A fitted model's guesses for possibly hypothetical materials (not first-principles results)

We ran ML-HSE06 + spin-orbit coupling on a GaSb/InGaSb (In fraction 0.25) heterostructure grown on InAs0.375P0.625(001) (remark: this method failed a lab check) and found that its hole barrier from the first layer into the second is -0.1 eV.
When a KTa0.25Nb0.75O3/NaTaO3 heterostructure grown on SrTiO3(001) is calculated with an ML model of a dielectric-dependent hybrid + spin-orbit coupling (remark: this method failed a lab check), the electron barrier from the first layer into the second is 1.1 eV.